Learned estimates of DFT results for materials that may not exist (not first-principles results).

Calculations on In2SiSe (I-42d, tetragonal) with ML-r2SCAN+rVV10 yield a shear modulus of 22.9 GPa.
With ML-r2SCAN+rVV10, we obtain for monolayer MoS2 on WSi2(110) an unrelaxed work of separation W_sep of 0.95 J m⁻².
With ML-r2SCAN+rVV10, we obtain for the (001) surface plane of orthorhombic barium metaniobate (C222_1, orthorhombic) an IP of 6.22 eV.
Calculations on Y substituting for Cd in cadmium selenide (P6_3mc, hexagonal) (in the growth that favours it most) with ML-r2SCAN+rVV10 with HSE06 band edges (remark: further charges may be stable) yield a defect formation energy with EF halfway between the VBM and CBM of 0.30 eV.
With ML-r2SCAN meta-GGA, we obtain for the dilute limit of B doping in rhodium an enthalpy of solution from the pure element of -0.06 eV.
Calculations on Zr3Ti3Ge2Si (I-4m2, tetragonal) with ML-r2SCAN meta-GGA yield a ΔHf of -0.80 eV per atom.
With ML-r2SCAN meta-GGA, we obtain for TaAl4B2PtW2 (Pnma) a ΔHf of -0.49 eV per atom.
Calculations on amorphous Sr47As38Y15 oxynitride with 10% N with ML-r2SCAN meta-GGA (remark: a learned potential made the glass) yield a predicted band gap including tail states of 3.21 eV.